ML-GW (G0W0@r2SCAN) gives RbNbSbPO4F8 (Pca21) a predicted E<sub>g</sub> of 7.92 eV.
ML-r2SCAN, from the Fermi surface predicts that cubic Cr<sub>3</sub>Al (Fm-3m, cubic) has a ⟨ħω_p⟩ of 1.79 eV.